Learned estimates of DFT results for known or invented materials:

According to ML-DFT-r2SCAN, Mg5NiO6 (space group C2/m) has an optical dielectric constant of 3.38. At the ML-DFT-r2SCAN level, Ti38Ta32Si30 glass (remark: a learned potential made the glass) shows a formation energy E_f of -0.36 eV atom⁻¹.